crystal	method	remark	n-SBH [eV]
AlN (0001)/ZrRuSi interface	ML-r2SCAN with HSE06 band edges	this method failed a lab check	2.68
β-Ga$_{2}$O$_{3}$ (100)/α-FeSi$_{2}$ interface	ML-r2SCAN with HSE06 band edges	this method failed a lab check	0.26
ZnO (10-10)/Sc$_{3}$Si$_{5}$ interface	ML-r2SCAN with HSE06 band edges	this method failed a lab check	-0.36
ScPd2Ga on AlAs(110)	ML-r2SCAN with HSE06 band edges	this method failed a lab check	0.74
Si (111)/BaSi$_{6}$ interface, with segregated Pd	ML-r2SCAN with HSE06 band edges	this method failed a lab check	0.57
AlGaSb$_{2}$ (001)/Ti$_{2}$Pd interface	ML-r2SCAN with HSE06 band edges	this method failed a lab check	0.45
4H-SiC (0001)/Ni$_{5}$Ga$_{3}$ interface	ML-r2SCAN with HSE06 band edges	this method failed a lab check	1.36
AlGaN$_{2}$ (10-10)/SrSi interface	ML-r2SCAN with HSE06 band edges	this method failed a lab check	1.55
ZnO (000-1)/Rh$_{2}$Si interface	ML-r2SCAN with HSE06 band edges	this method failed a lab check	0.10
Si (100)/ScNiGa$_{2}$ interface	ML-r2SCAN with HSE06 band edges	this method failed a lab check	0.21
Na on AlGaN2(10-10)	ML-r2SCAN with HSE06 band edges	this method failed a lab check	1.78
ZrB2 on SiGe(001)	ML-r2SCAN with HSE06 band edges	this method failed a lab check	0.59
Si (111)/ScIr interface, with segregated Sc	ML-r2SCAN with HSE06 band edges	this method failed a lab check	0.29
SiGe (110)/YRh$_{2}$ interface	ML-r2SCAN with HSE06 band edges	this method failed a lab check	0.65
c-BN (001)/YTe interface	ML-r2SCAN with HSE06 band edges	this method failed a lab check	3.13
LuB2 on Ge(111)	ML-r2SCAN with HSE06 band edges	this method failed a lab check	0.45
HfOs on Ge(001)	ML-r2SCAN with HSE06 band edges	this method failed a lab check	0.43
ScIr on AlN(0001)	ML-r2SCAN with HSE06 band edges	this method failed a lab check	2.46
GaN (10-10)/CoAl interface	ML-r2SCAN with HSE06 band edges	this method failed a lab check	0.89
Hf2Pd on Si(111)	ML-r2SCAN with HSE06 band edges	this method failed a lab check	0.33
ZnSe (110)/Ti$_{3}$SiC$_{2}$ interface	ML-r2SCAN with HSE06 band edges	this method failed a lab check	0.57
Si (100)/LaPd$_{3}$ interface, with segregated Te	ML-r2SCAN with HSE06 band edges	this method failed a lab check	0.39
Ga$_{2}$AsP (110)/PtGe$_{2}$ interface	ML-r2SCAN with HSE06 band edges	this method failed a lab check	1.28
Si (111)/Nb$_{3}$Sb interface, with segregated P	ML-r2SCAN with HSE06 band edges	this method failed a lab check	0.37
6H-SiC (000-1)/Ca interface	ML-r2SCAN with HSE06 band edges	this method failed a lab check	2.35
N-terminated diamond (110)/HfRh$_{3}$ interface	ML-r2SCAN with HSE06 band edges	this method failed a lab check	2.61
Si (110)/Au$_{3}$Cu interface, with segregated Te	ML-r2SCAN with HSE06 band edges	this method failed a lab check	0.43
Si (100)/Pt$_{2}$Ga$_{3}$ interface, with segregated Te	ML-r2SCAN with HSE06 band edges	this method failed a lab check	0.49
InGaAs$_{2}$ (001)/Hf$_{2}$Ni interface	ML-r2SCAN with HSE06 band edges	this method failed a lab check	-0.12
In$_{2}$AsP (001)/TaMoN interface	ML-r2SCAN with HSE06 band edges	this method failed a lab check	-0.08
CdS (000-1)/Hf$_{2}$Ga$_{3}$ interface	ML-r2SCAN with HSE06 band edges	this method failed a lab check	0.45
c-BN (001)/Lu interface	ML-r2SCAN with HSE06 band edges	this method failed a lab check	3.40